Learned estimates of DFT results for materials that may not exist

With ML-r²SCAN and HSE06, we obtain for praseodymium neodymium tin oxide (Pr2Nd2Sn3O12) [P-1] a highest polar longitudinal frequency of 701 cm-1.
Calculations on Cd3OSe2 [Cc] with ML-r²SCAN+rVV10 and r²SCAN yield an elastic constant (C44) of 16 GPa.
Calculations on vanadium tungsten arsenide (V2WAs) [Ama2] with ML-DFT-r2SCAN yield a transverse sound speed of 3.4 km/s.
Calculations on Ge4Al5 [Cmmm] with ML-DFT-r2SCAN yield a lowest plasmon of 16 eV.